Surrogate-model predictions

| formula | method | remark | work of separation [J m⁻²] |
|---|---|---|---|
| film of TbHg(110) on InNbO4(110) | ML-estimated r2SCAN+rVV10 | this method failed a lab check: work of separation | 2.68 |
| film of TiO(001) on Al(100) | ML-estimated r2SCAN+rVV10 | - | 1.81 |